Machine-learning estimates, not calculations

ML-predicted r2SCAN predicts that vacancy-assisted diffusion of substitutional lutetium on zinc sites in zinc-blende ZnS (-1 charge state) has a migration barrier of 1.65 eV. ML-r2SCAN predicts that diffusion of interstitial oxygen in ordered zinc-blende GeSi (-2 charge state) has a migration barrier of 1.74 eV. surrogate HSE06 gives Fe migration by the interstitial mechanism in SiC (P63mc) (4H, charge +3) a migration barrier of 2.87 eV. estimated r2SCAN gives diffusion of interstitial manganese in rutile germanium dioxide (neutral) a migration barrier of 0.38 eV. ML-r2SCAN predicts that diffusion of interstitial aluminum in monoclinic zirconia (+3 charge state) has a migration barrier of 2.25 eV. estimated r2SCAN gives diffusion of interstitial indium in tetragonal strontium titanate (+1 charge state) a migration barrier of 1.05 eV. ML-predicted r2SCAN predicts that vacancy-assisted diffusion of substitutional carbon on oxygen sites in corundum alumina (+2 charge state) has a migration barrier of 2.69 eV. ML-estimated r2SCAN predicts that diffusion of interstitial platinum in zinc-blende ZnTe (neutral) has a migration barrier of 0.63 eV.